Machine-learning estimates, not calculations

We ran ML-HSE06 on the 1NN complex of the Be interstitial with an extra Hf atom between lattice sites in monoclinic HfO2 (P21/c) and found that its fixed-charge binding energy for Be_i(+2) + Hf_i(+2) → Be_i–Hf_i(+4) is -0.32 eV.